Estimates, from a fitted model

For each compound: ML-estimated lattice parameter a [Å]; ML-estimated hardness [GPa]; ML-estimated mean atomic volume [Å³/atom]; ML-estimated enthalpy of formation from the elements [eV/atom]
La2.5Sr0.5Ni2B2N2.9 (I4/mmm, #139): 3.84 9.4 14.19 -1.14
BaPr2HgSe5 (I4/mcm, #140): 9.0 2.21 28.1 -1.79
Mn3Cu0.3In0.7N0.83 (Pm-3m, #221): 4.25 6.7 12.81 -0.24
P63/mmc W0.79Mo0.21B2: 3.03 21.6 8.83 -0.36
NiGeF6 (Fm-3m, #225): 5.61 3.47 12.10 -2.53
SbPbS4F (R-3m, #166): 7.6 0.96 23.4 -0.63
Rb0.05K0.95AsO3 (R-3, #148): 5.93 1.61 14.65 -1.80
I4/mcm Pb0.94Bi1.06Pd: 7.4 2.31 24.0 -0.23
P4/nmm Zn0.1Ba0.9HfN2: 4.14 8.6 17.09 -1.51
KGaGeO4 (I-4, #82): 5.78 4.64 15.61 -2.17
Ba3CaCuO6 (R-3c, #167): 9.6 6.6 16.14 -2.49
P63mc InN0.92C0.08: 4.77 8.2 15.22 -0.06
P-31c Na4MgZr6N6O6: 4.37 10.5 12.95 -2.32
P6/mmm Ba0.97Sr0.03O5: 6.4 1.74 16.20 -1.01
Rb8Al5H15 (Fd-3, #203): 9.9 1.33 21.1 -0.31
Ir0.31Pd0.69 (Fm-3m, #225): 3.80 1.09 14.44 0.08
Co6SiW6 (Fd-3m, #227): 9.5 15.8 12.81 -0.15
I4/mmm Ba4P2O: 5.03 2.41 31.1 -1.64
P6/mmm Ce16.3Ta0.6Co41.34Ni27.56Cu14.2: 4.59 5.4 13.92 -0.22
K0.2Cs0.8La6 (Pm-3m, #221): 6.4 0.62 44.5 0.02
Cd6Sb5Br7 (Pa-3, #205): 9.0 1.13 30.4 -0.59
CaAgN (P6_3/mmc, #194): 4.59 3.48 16.52 -0.48
P4/nmm YAgP2: 3.90 3.82 18.79 -0.87
P4/nmm PrSbN2O: 5.53 6.7 15.12 -1.25